Rough figures, taken from calculations and perturbed at random.

Checked the approximate r²SCAN ΔE_seg (GaAs bulk → interface) for tin substituted for gallium or indium at the interface between In0.25Ga0.75As and the GaAs(001) substrate (0.78 x 10^14 cm^-2) and got about -0.03 eV.
Property: CBO (β-AlIn0.25Ga0.75O3 − β-Al1.25In0.5Ga0.25O3); system: the interface of β-Al1.25In0.5Ga0.25O3 with β-AlIn0.25Ga0.75O3, (−201) orientation, at the in-plane lattice constant of β-Ga2O3; approximate dielectric-dependent hybrid + SOC value: 0.01 eV.
The approximate r²SCAN+rVV10 with HSE06 band edges prediction for the VBO (MoSe2 − Mo0.75W0.25Se2) of Mo0.75W0.25Se2 on MoSe2 (remark: this method failed a lab check: barrier for holes) is 0.3 eV.
The predicted ΔE_seg (Si0.25Ge0.75 bulk → interface) for lead replacing germanium or silicon at the interface between the Ge layer and the Si0.25Ge0.75(001) substrate (0.79 x 10^14 cm^-2) (remark: the alloy is an ordered stand-in), using approximate r²SCAN, is -0.06 eV.
Entry for a pair made of a S dopant on a C site and a Ti dopant on a Si site (S_C–Ti_Si) in 4H-silicon carbide: approximate HSE06 pairing energy (Fermi energy at the conduction band edge, positive means attraction) = 1.50 eV.
Going by approximate r²SCAN+rVV10 with HSE06 band edges, the CBO (PbO − HfS3) for the 2D heterostructure PbO/HfS3 should be about 2.31 eV.
We report the approximate HSE06 migration barrier in all three dimensions for In migration by the vacancy mechanism in Si (Fd-3m, diamond-cubic, on Si's site, paired with a vacancy of Si, charge 0, unpaired electrons: 1) as 2.47 eV.
The approximate PBE0 number for the triple donor level (3+/2+) above Ev of O on N's site next to a vacancy of N in BN (F-43m) (remark: O_N–v_N can rearrange into a lower defect; at or just beyond a band edge in HSE06) is -0.25 eV.
Result for a pair made of a Ga dopant on a Ti site and a Nb dopant on a Ti site (Ga_Ti–Nb_Ti) in rutile titania (remark: sensitive to the host's soft mode), approximate HSE06 level, pairing energy ((Ga_Ti–Nb_Ti)[0] formed from Ga_Ti[-] + Nb_Ti[+], positive means attraction): 0.20 eV.
Evaluating the migration barrier ΔEm in all three dimensions (upper limit) for H diffusing interstitially in silicon dioxide (P3221, α-quartz, q = +1) with approximate r²SCAN gives 0.50 eV.
The table lists the approximate r²SCAN+rVV10 with HSE06 band edges VBO (AlP − LaAlO3) for the cubic AlP(110)/cubic LaAlO3(110) interface as 3.6 eV.
Within the approximate HSE06 (Ansatz, on a learned potential's structure, coarse mesh) approximation, the average segregation energy per defect for the Cu Σ9(221) GB with interstitial C (sites 1 and 3) and substitutional O (large-volume site) and S (small-volume site) takes the value about -0.9 eV.
For a pair made of a N dopant on an O site and a Si dopant on a Sc site (N_O–Si_Sc) in cubic scandium(III) oxide, the approximate HSE06 pairing energy (neutral pair from neutral constituents, positive means attraction) is 3.7 eV.
The approximate HSE06 result for the transition level (0/2-) above Ev of Ba on Hf's site next to S on O's site in monoclinic HfO2 (P21/c) is 3.10 eV.
For N in place of As or P at the interface of In0.5Ga0.5P on GaAs(001) (1.56×10¹⁴ per cm²), the approximate HSE06 energy at the P site in bulk In0.5Ga0.5P relative to the main interface site is 0.0 eV.
Note on Pd diffusing interstitially in zinc(II) selenide (F-43m, zinc-blende, q = 0) (remark: The lowest form's or the saddle's largest moves, in the smaller cell and then in HSE06, add up to over 0.8 Å, so HSE06's value is less sure): migration barrier in all three dimensions with approximate r²SCAN is about 0.2 eV.
Checked the approximate r²SCAN+rVV10 with HSE06 band edges VBO (GeSe − MoSi2N4) for MoSi2N4 on GeSe (remark: this method failed a lab check: barrier for holes) and got 1.4 eV.
